A fitted model's guesses (not first-principles results)

Al3Zn4Cd3P3S7 (P-1), temperature: 300; ML-r2SCAN+rVV10; isotope-pure κ_ph at T = 300 K, averaged over directions (BTE, r2SCAN): 5.1 W/m·K
Ba₄GdHoAs₂O₁₂ (P2₁/c, monoclinic); ML-DFT (r2SCAN); isotope-pure κ_ph at T = 300 K, averaged over directions (BTE, r2SCAN): 1.88 W/m·K
RaMgCdAs₂ (Pnma, orthorhombic), temperature: 300; ML-DFT (r2SCAN); isotope-pure κ_ph at T = 300 K, averaged over directions (BTE, r2SCAN): 1.41 W/m·K
Ba3Ca6Mg2Zn4O15 (C2/c), at 300 K; ML-DFT (r2SCAN); lattice thermal conductivity without isotope scattering: 2.56 W/m·K
Nd₂Hf₃TiO₁₀ (I4̄2m, tetragonal), at 300 kelvin; ML-r2SCAN+U; lattice thermal conductivity without isotope scattering: 3.08 W/m·K
Rb₅Li₄NbSi₂O₁₁ (C2/m, monoclinic), at 300 kelvin; ML-DFT (r2SCAN); lattice thermal conductivity without isotope scattering: 1.19 W/m·K
Zn₄Cd₃Ge₃Te₉Se₂ (I4₁/amd, tetragonal), temperature: 300; ML-r2SCAN+rVV10; isotope-pure κ_ph at T = 300 K, averaged over directions (BTE, r2SCAN): 1.64 W/m·K
YIn₅Bi₄PdO₄F₁₂ (P1̄, triclinic), at 300 kelvin; ML-DFT (r2SCAN); lattice thermal conductivity without isotope scattering: 1.19 W/m·K
LiCdBO₃ (P1̄, triclinic), at 300 kelvin; ML-DFT (r2SCAN); lattice thermal conductivity without isotope scattering: 6.0 W/m·K
Ra₂GeS₄ (Pnma, orthorhombic); ML-r2SCAN+rVV10; isotope-pure κ_ph at T = 300 K, averaged over directions (BTE, r2SCAN): 0.50 W/m·K
Rb4Pb3Sn (P-43n), temperature: 300; ML-DFT (r2SCAN); isotope-pure κ_ph at T = 300 K, averaged over directions (BTE, r2SCAN): 0.250 W/m·K
Rb3MoN3 (Cmcm); ML-DFT (r2SCAN); isotope-pure κ_ph at T = 300 K, averaged over directions (BTE, r2SCAN): 1.58 W/m·K
Cu₂MoO₄ (I4̄2m, tetragonal), at 300 kelvin; ML-r2SCAN+rVV10; lattice thermal conductivity without isotope scattering: 1.70 W/m·K
CdZrBr6 (P-31c), at 300 K; ML-r2SCAN+U+rVV10; lattice thermal conductivity without isotope scattering: 0.76 W/m·K
BeGeN₂ (P3m1, trigonal), temperature: 300; ML-DFT (r2SCAN); isotope-pure κ_ph at T = 300 K, averaged over directions (BTE, r2SCAN): 48 W/m·K
Ba3ZnMo2O10 (I-42m), at 300 K; ML-DFT (r2SCAN); lattice thermal conductivity without isotope scattering: 1.64 W/m·K
C14H14Sn (P-1); ML-DFT (r2SCAN); isotope-pure κ_ph at T = 300 K, averaged over directions (BTE, r2SCAN): 1.37 W/m·K
CuGa₂AsSe₂ (I4̄m2, tetragonal); ML-DFT (r2SCAN); isotope-pure κ_ph at T = 300 K, averaged over directions (BTE, r2SCAN): 9.9 W/m·K
Sr₂GeO₄ (P2₁/c, monoclinic), at 300 kelvin; ML-DFT (r2SCAN); lattice thermal conductivity without isotope scattering: 1.89 W/m·K
Ga₂GeO₄F₂ (Pnma, orthorhombic); ML-DFT (r2SCAN); isotope-pure κ_ph at T = 300 K, averaged over directions (BTE, r2SCAN): 12.6 W/m·K
Na₃Ni₇Al₆O₂₄ (Amm2, orthorhombic), at 300 kelvin; ML-DFT (r2SCAN); lattice thermal conductivity without isotope scattering: 14.9 W/m·K
Mg₂Ge₂AsP₃ (Cm, monoclinic); ML-DFT (r2SCAN); isotope-pure κ_ph at T = 300 K, averaged over directions (BTE, r2SCAN): 17.6 W/m·K
Rb₂PbO₃ (Pnma, orthorhombic), at 300 kelvin; ML-DFT (r2SCAN); lattice thermal conductivity without isotope scattering: 1.13 W/m·K
Sr₂Mg₂Zr₃SiO₁₂ (C2/c, monoclinic), at 300 kelvin; ML-DFT (r2SCAN); lattice thermal conductivity without isotope scattering: 2.45 W/m·K